Ta2WB2 (space group P4/mbm, No. 127)
functional: ML-r2SCAN
intraband plasma frequency: 3.40 eV

Ba2Sr2Si5Ge5N16 (space group C2, No. 5), nitrogen monovacancy, under the most favorable growth conditions for the defect
functional: ML-r2SCAN with HSE06 band edges
remark: further charges may be stable
defect formation energy at mid-gap: 1.67 eV

Hf3AuC2 (space group P63/mmc, No. 194), neutral gold monovacancy, Au-rich growth conditions
functional: ML-r2SCAN
defect formation energy: 1.85 eV

La3PO3 (space group C2/m)
functional: ML-r2SCAN
εs: 29.0

SrNb2O6 (space group Pbcn, No. 60), neutral strontium monovacancy, Sr-rich growth conditions
functional: ML-r2SCAN+U
defect formation energy: 11.43 eV

C10H8N2O8Se2Sn2 (space group P-1, No. 2)
functional: ML-r2SCAN+rVV10
estimated VBM–CBM gap: 2.55 eV

BaSrCa2Se4(1 1 0) surface (space group Imma, No. 74), from the bulk band edges
functional: ML-HSE06
ionization potential (IP): 4.96 eV

Hg3RaS8F48 (space group P-1, No. 2)
functional: ML-r2SCAN+rVV10
bulk modulus B: 14.5 GPa

Ti2Pd9Ag (space group Pm-3n, No. 223)
functional: ML-r2SCAN
intraband plasma frequency: 3.52 eV

R-3c LaCuO3(11-20)/Fddd BaAu2P4(001) stack
functional: ML-r2SCAN+rVV10 with HSE06 band edges
remark: this method failed a lab check
n-type Schottky barrier: 0.68 eV

Mn (space group Im-3m, No. 229), dilute Sn impurity
functional: ML-r2SCAN
solution energy relative to the elemental solute: 0.02 eV

Lu8Hf3Se18(1 0 1) surface (space group Cm, No. 8), from the bulk band edges
functional: ML-r2SCAN
ionization potential (IP): 5.70 eV